Estimates, from a fitted model

For each compound: ML-estimated thermal conductivity [W/(m K)]; ML-estimated highest optical phonon frequency [cm⁻¹]; ML-estimated formation enthalpy [eV per atom]; ML-estimated Debye temperature [K]
Tl₃In₃Ga₄Ni₂Se₁₄ is 0.63 287 -0.58 180
SrGa2SnS6 is 0.99 400 -1.13 260
Ge3O4 is 5.3 778 -1.66 370
Cs₃SbTe₃ is 0.489 170 -0.95 100
Si₃N₃.₇₁S₀.₀₄₄O₀.₁₇₆ is 34.9 1088 -1.32 920
TbMoAlO₆ is 2.93 917 -2.95 470
K₃Bi₂Br₉ is 0.331 190 -1.29 130
Cd2Cr3LaO9Se2 is 2.46 724 -2.02 370
Ba2Cu(OAg)6 is 0.94 564 -1.01 200
AuZnBi is 21.4 137 -0.10 140
Fe1.86Mg0.14SiO4 is 2.95 962 -2.26 530
Na1.8Mo5.64In0.36Se6 is 1.43 330 -0.66 200
SrCaGeO₄ is 2.84 797 -2.89 440
AlTe is 7.9 408 -0.52 200
Ce2Y8I4O13 is 2.60 622 -3.52 310
Bi₂Si₂O₇ is 2.25 1047 -2.27 360
RbLaBe₃W₂O₁₁ is 1.78 1094 -2.77 390
ErAgS2 is 1.10 290 -1.52 220
BaCu(IO3)4 (P1) is 1.18 872 -0.80 230
TlIn0.85Al0.15Te2.04 is 0.377 255 -0.41 140
Pr3Bi3H4O11 is 1.21 1802 -2.07 280
Cu₃NbS₃.₇Te₀.₃ is 3.04 432 -0.68 280
Hf₂ZrGe₃ is 11.9 258 -0.83 350
Dy4Au2O9 is 2.85 658 -2.74 340
KAsS₂ is 1.51 396 -0.73 190
Ba₀.₉₂Sr₀.₀₈Zr₀.₅₅Ti₀.₄₅O₃ is 3.89 736 -3.57 500
KRb₄Pb₃Br₁₁ is 0.361 149 -1.48 120
Ba₃Gd₂TiAs₄O₁₀ is 1.40 731 -2.67 310
Ba₀.₅Cu₀.₅O is 2.77 542 -1.87 330
RbMgSb is 3.01 259 -0.67 220
GaSiSe3 is 2.20 534 -0.66 210
KGdSiSe₄ is 0.98 418 -1.42 180